Compound & Functional & Remark & Predicted Tauc gap [eV] \\
\hline
non-crystalline Te-Si-S (38 at.% Si and 14 at.% S, balance Te) & ML-r²SCAN with HSE06's shift & a learned potential made the glass; this method failed a lab check & 1.39 \\